{"compound": "Au (001)–Y₂SiO₅ (001) interface", "method": "ML-r2SCAN+rVV10 with HSE06 band edges", "n-type Schottky barrier [eV]": 4.09}
{"compound": "rhombohedral GeIF", "space_group": "R3̄m", "method": "ML-HSE06 with spin-orbit coupling where it matters, averaged at 300 K", "⟨m_h*⟩ (HSE06) [m_e]": 1.02}
{"compound": "triclinic Li₄Hf₂In₃N₆", "space_group": "P1̄", "method": "ML-r2SCAN meta-GGA", "directionally averaged lattice thermal conductivity κ_l at 300 K for a monoisotopic composition (Peierls–Boltzmann equation, r2SCAN) [W/(m·K)]": 4.8}
{"compound": "Na10La3Nb3Ge13", "space_group": "P63/mmc", "method": "ML-r2SCAN meta-GGA", "intrinsic resistivity at 300 K [micro-ohm cm]": 144}
{"compound": "Bi₀.₅La₀.₅ScO₃/NaSb₀.₅Ta₀.₅O₃ heterojunction (substrate: SrTiO₃(001))", "method": "an ML model of a dielectric-dependent hybrid + SOC", "remark": "this method failed a lab check", "conduction band discontinuity ΔE_c (positive if higher in the second layer) [eV]": 0.11}
{"compound": "tetragonal Cs₂KSbF₆", "space_group": "I4/m", "method": "ML-r2SCAN meta-GGA", "predicted E_gap [eV]": 4.76}
{"compound": "glassy In₂O₃-HfO₂-Nb₂O₅-SiO₂ (molar ratio 43.9:40.9:7.6:7.6)", "method": "ML-r2SCAN+rVV10", "remark": "a learned potential made the glass", "ρ [g/cm3]": 7.15}
{"compound": "Re (0001)–YAlO₃ (100) interface", "method": "ML-r2SCAN+rVV10", "remark": "this method failed a lab check", "work of interfacial separation per unit area [J/m²]": 1.56}
{"compound": "monoclinic GaAg₇Hg₂Se₃S₁₃", "space_group": "P2₁", "method": "ML-HSE06+D3", "predicted E_gap [eV]": 1.72}
{"compound": "Zr5Pb4", "space_group": "Fmm2", "system": "Pb and Zr on each other's sites, charge: 0", "method": "ML-r2SCAN meta-GGA", "energy cost of swapping two nearby atoms [eV]": 1.94}
{"compound": "tetragonal BaPd₂P₂", "space_group": "I4/mmm", "method": "ML-r2SCAN meta-GGA", "plasma energy ħω_p [eV]": 4.76}
{"compound": "monolayer SnS on HfTe2", "method": "ML-r2SCAN+rVV10 with HSE06 band edges", "remark": "this method failed a lab check", "n-type Schottky barrier [eV]": 1.73}
{"compound": "orthorhombic FrCdAuS₂", "space_group": "Cmme", "system": "Au(Fr) center, defect formation energy minimized over growth conditions", "method": "ML-r2SCAN with HSE06 band edges", "remark": "further charges may be stable", "midgap formation energy [eV]": 0.98}
{"compound": "β-Al₀.₂₅In₀.₅Ga₁.₂₅O₃/β-Al₁.₂₅In₀.₂₅Ga₀.₅O₃ heterojunction (substrate: β-Al₁.₅Ga₀.₅O₃(010))", "method": "an ML model of a dielectric-dependent hybrid + SOC", "remark": "this method failed a lab check", "conduction band discontinuity ΔE_c (positive if higher in the second layer) [eV]": 1.18}
{"compound": "glassy Te₆₉Ge₂₇Si₄", "method": "ML-r2SCAN+D3", "remark": "a learned potential made the glass", "energy of formation [eV/atom]": 0.07}
{"compound": "rhombohedral BaLa₅SbSe₃", "space_group": "R3m", "method": "ML-r2SCAN+rVV10", "plasma energy ħω_p [eV]": 2.03}
{"compound": "amorphous SiO₂/HfO₂ with a mixed-oxide dipole layer (75% Be, 25% Pr)", "method": "ML-r2SCAN meta-GGA", "remark": "a learned potential made the glass; this method failed a lab check; the HfO2 is largely crystalline", "shift in threshold voltage [V]": -0.154}
{"compound": "trigonal GeO₂", "space_group": "P3₁21", "system": "Oᵢ center", "method": "ML-DD-RSH-CAM", "remark": "further charges may be stable", "(0/-) level relative to the valence band maximum [eV]": 5.63}
{"compound": "EuFe2Si2", "space_group": "I4/mmm", "system": "(310) surface", "method": "ML-r2SCAN meta-GGA", "work function φ [eV]": 3.52}
{"compound": "amorphous Fe46Co22Mo18Zr14", "method": "ML-r2SCAN meta-GGA", "remark": "a learned potential made the glass", "ρ [g/cm3]": 8.23}
{"compound": "amorphous SiO₂/HfO₂ with a mixed-oxide dipole layer (75% Rb, 25% C)", "method": "ML-r2SCAN meta-GGA", "remark": "a learned potential made the glass; this method failed a lab check; the HfO2 is largely crystalline", "shift in threshold voltage [V]": -1.849}
{"compound": "β-Ga₀.₇₅Al₁.₂₅O₃/β-Al₀.₇₅In₀.₅Ga₀.₇₅O₃ heterojunction (substrate: β-Al₀.₇₅In₀.₅Ga₀.₇₅O₃(010))", "method": "an ML model of a dielectric-dependent hybrid + SOC", "remark": "this method failed a lab check", "valence band discontinuity ΔE_v (positive if higher in the first layer) [eV]": -0.06}
{"compound": "V14H14Te6", "space_group": "P-1", "method": "ML-r2SCAN+rVV10", "average electron effective mass [m_e]": 3.3}
{"compound": "Cd3Se2S", "space_group": "Cc", "system": "S on Cd's site", "method": "ML-r2SCAN+rVV10 with HSE06 band edges", "remark": "further charges may be stable", "(+/0) level relative to the valence band maximum [eV]": 0.47}
{"compound": "a-La₂Sr₂O₅ on SiGe", "method": "ML-r2SCAN with hybrid band edges", "remark": "a learned potential made the glass; this method failed a lab check", "CBO (insulator relative to the semiconductor) [eV]": 1.63}
{"compound": "trigonal Mo₃O₅", "space_group": "P3̄", "method": "ML-r2SCAN+U", "modulus of rigidity (G) [GPa]": 75}
{"compound": "tetragonal TiCuZn₂", "space_group": "P4/mmm", "method": "ML-r2SCAN meta-GGA", "predicted E_gap [eV]": 0.00}
{"compound": "Sc4MnRh5", "space_group": "P4/mmm", "method": "ML-r2SCAN meta-GGA", "average linear thermal expansion coefficient at 300 K [ppm/K]": 9.4}
{"compound": "Ag (001)–layered boron nitride-structured BN (0001) interface", "method": "ML-r2SCAN+rVV10", "remark": "this method failed a lab check", "work of interfacial separation per unit area [J/m²]": 0.43}
{"compound": "tetragonal BiIn₂S₄", "space_group": "P4/nnc", "system": "Hᵢ center", "method": "ML-r2SCAN+rVV10 with HSE06 band edges", "remark": "further charges may be stable", "(0/-) level relative to the valence band maximum [eV]": 1.92}
{"compound": "orthorhombic Ra₂TmInSe₅", "space_group": "Cmc2₁", "method": "ML-r2SCAN+rVV10", "formation enthalpy [eV/atom]": -1.88}
{"compound": "amorphous B36Al40Ta24", "method": "ML-r2SCAN meta-GGA", "remark": "a learned potential made the glass", "ρ [g/cm3]": 7.48}